Rough figures, taken from calculations and perturbed at random.

For reference, the approximate HSE transition level above valence band (0/-1) for the complex formed by Sc replacing Hf and Ta replacing Hf in polar orthorhombic hafnia (#29) is 4.81 eV.
Evaluating the transition level above valence band (+1/-1) for the complex formed by N replacing As and Te replacing As in gallium(III) arsenide (GaAs) (remark: the host may rearrange around N_As–Te_As(-1); at or just beyond a band edge in HSE06) with approximate r²SCAN gives 0.66 eV.
We consider zinc incorporated on aluminum, gallium or indium sites at the interface between In0.5Al0.5P and the In0.5Ga0.5P(001) substrate (1.55×10¹⁴ per cm²), for which the approximate HSE energy relative to the main interface site (in place of Ga, in the fourth atomic layer of In0.5Ga0.5P) is -0.04 eV.
When the complex formed by In replacing Ga and H at an interstitial site in monoclinic gallium(III) oxide is treated with approximate HSE, the binding energy (positive if they attract) (between neutral defects) is about 0.05 eV.
Modelling Cu alloyed with Hf (T = 600 K) with approximate r²SCAN, one finds that the free energy of segregation to grain boundaries is -0.99 eV.
Note on the Ga dopant occupying Si site 1 in layer 3 of an amorphous Ti0.50(Si,Ge)0.50 contact to Si0.5Ge0.5 (3 Ge and 1 Si nearest neighbors, sample 17): segregation energy from the bulk with approximate r2SCAN (VASP, relaxed, k points: 4) is -0.31 eV.
The entry for the complex formed by N replacing O and P replacing Si in zirconium orthosilicate (ZrSiO4) (#141) (remark: the host may rearrange around N_O–P_Si(+3)) records the approximate HSE metastable transition level below conduction band (+4/+3) as 5.9 eV.
